Surrogate-model predictions

{"formula": "I41/a barium molybdate (001) covered by P63/mmc titanium (10-11)", "xc": "ML-r2SCAN+rVV10", "remark": "this method failed a lab check: work of separation", "work of separation [J/m²]": 2.5}
{"formula": "Cc gallium(III) selenide (010) covered by Amm2 barium titanate (010)", "xc": "ML-r2SCAN+rVV10", "work of separation [J/m²]": 1.1}
{"formula": "P-4m2 InGaSb2 (112) [zincblende (110)] covered by P42/nmc zirconia (101)", "xc": "ML-r2SCAN+rVV10", "work of separation [J/m²]": 0.5}
{"formula": "Cmcm BaPdS2 (010) covered by Cmcm Nb2B3 (010)", "xc": "ML-r2SCAN+rVV10", "remark": "this method failed a lab check: work of separation", "work of separation [J/m²]": 2.3}
{"formula": "Im-3m Cr(110) on Im-3m Fe(110)", "xc": "ML-r2SCAN+rVV10", "work of separation [J/m²]": 5.8}
{"formula": "Im-3m Mo(100) on P21 HfZrO4(001) [ferroelectric hafnia (100)]", "xc": "ML-r2SCAN+rVV10", "remark": "this method failed a lab check: work of separation", "work of separation [J/m²]": 2.3}
{"formula": "Fm-3m HfB12(110) on Fm-3m YB12(110)", "xc": "ML-r2SCAN+rVV10", "work of separation [J/m²]": 6.4}
{"formula": "Fm-3m gold (100) covered by Pnnm copper diselenide (101)", "xc": "ML-r2SCAN+rVV10", "work of separation [J/m²]": 1.2}
{"formula": "R-3m NaErS2(0001) on P42/mnm MgF2(110)", "xc": "ML-r2SCAN+rVV10", "work of separation [J/m²]": 0.4}
{"formula": "Pm-3m TlBr(110) on P-3m1 CaI2(0001)", "xc": "ML-r2SCAN+rVV10", "work of separation [J/m²]": 0.2}
{"formula": "Fd-3m ZrMo2 (100) covered by Pnma iridium monosilicide (011)", "xc": "ML-r2SCAN+rVV10", "work of separation [J/m²]": 4.6}
{"formula": "R-3m CaGa2As2 (11-20) covered by F-43m cadmium selenide (100)", "xc": "ML-r2SCAN+rVV10", "work of separation [J/m²]": 0.7}
{"formula": "Fm-3m InTe(111) on I4/mmm Bi2O2Te(103)", "xc": "ML-r2SCAN+rVV10", "remark": "this method failed a lab check: work of separation", "work of separation [J/m²]": 0.6}
{"formula": "Pnnm nickel diantimonide (010) covered by Fd-3m YIr2 (110)", "xc": "ML-r2SCAN+rVV10", "work of separation [J/m²]": 2.9}
{"formula": "Fm-3m YPo(100) on Fd-3m HfW2(110)", "xc": "ML-r2SCAN+rVV10", "work of separation [J/m²]": 2.6}
{"formula": "Pm-3m VRh3 (100) covered by Pm-3m TbHg (100)", "xc": "ML-r2SCAN+rVV10", "work of separation [J/m²]": 4}